Estimates, from a fitted model

Columns: ML-estimated band gap [electron-volts]; ML-estimated modulus of compression [gigapascals]
Ba2YFeS5: 1.08 52
OsCl3: 1.29 20.8
AsPS3: 2.58 12.2
La0.98Eu0.02TaN2O: 1.98 192
Y0.99Sc0.01B66: 0.89 200
Sc2SeO2: 2.65 128
AsH56C24I9N4: 2.40 8.8
Gd4Ge3S6O6: 3.41 81